Rough figures, taken from calculations and perturbed at random.

What does approximate r2SCAN give for the metastable ε(-/2-) − Ev of Sn on Hf's site next to interstitial N in monoclinic HfO2 (P21/c)? about 3.73 eV.
The short answer is that the approximate r2SCAN dopant segregation energy (interface minus Si bulk) for interstitial Na at the GaP/Si(001) interface (0.84×10¹⁴ atoms/cm²) is 0.01 eV.
Approximate HSE06 E_bind (Sc_Hf⁰ + V_O²⁺ → (Sc_Hf–V_O)²⁺, positive if bound) for a vacancy on the O sublattice next to Sc on the Hf site (V_O–Sc_Hf) in baddeleyite-type HfO2: 0.6 eV.
Checked the approximate HSE06 barrier to migration in the [0 0 1] direction for F migration by the vacancy mechanism in HfO2 (Pca21, polar orthorhombic, on O's site, paired with a vacancy of O, charge +1) (remark: At the highest saddle the closed shell isn't the lowest electronic state; If the spin changes on the way, to 2 unpaired electrons, the barrier in r2SCAN could be as low as 2.42 eV; If the spin changes on the way, to 2 unpaired electrons, the barrier in HSE06 could be as low as 2.57 eV; In r2SCAN, in the smaller cell, this record's own spin lies at only 1.73 eV at the highest saddle of the path with 2 unpaired electrons) and got about 3.27 eV.
The approximate HSE06 prediction for the E_bind (Al_Hf⁻ + Sr_Hf⁰ → (Al_Hf–Sr_Hf)⁻, positive if bound) of Sr on the Hf site next to Al on the Hf site (Sr_Hf–Al_Hf) in ferroelectric orthorhombic HfO2 (remark: the host may rearrange around Al_Hf–Sr_Hf(-1)) is 1.26 eV.
Property: metastable ε(2-/3-) − Ev; system: O on the N site next to Hf on the Si site (O_N–Hf_Si) in β-Si3N4; approximate HSE06 value: 3.36 eV.
Evaluating the metastable ε(2+/+) − Ev for a vacancy on the Sb sublattice next to Zn on the Ga site (V_Sb–Zn_Ga) in gallium antimonide GaSb with approximate HSE06 gives about 0.17 eV.
The entry for C for Si in plane 1 (site 2, with 2 Ti, 2 Ge and 1 Si as neighbours) at a contact of amorphous Ti0.50(Si,Ge)0.50 on Si0.5Ge0.5, sample 13 records the approximate HSE06 + spin-orbit coupling ΔΦBn as about 0.07 eV.
For the ε(-/4-) − Ev of a vacancy on the Si sublattice (V_Si) in hafnon (HfSiO4) (remark: v_Si(-4) may not be converged; v_Si can rearrange into a lower defect), approximate HSE06 yields about 3.45 eV.
Checked the approximate r2SCAN Gibbs energy of GB segregation for carbon in ruthenium at 400 K and got -1.1 eV.
The approximate HSE06 value of the E_bind (Fermi energy at mid-gap, positive if bound) for Te on the P site next to Te on the P site (Te_P–Te_P) in gallium phosphide GaP is about -0.07 eV.
We report the approximate r2SCAN dopant segregation energy (interface minus Ge bulk) for interstitial O at the GaAs/Ge(001) interface (1.55×10¹⁴ atoms/cm²) (remark: a nearly equal site gives another shift) as -0.17 eV.
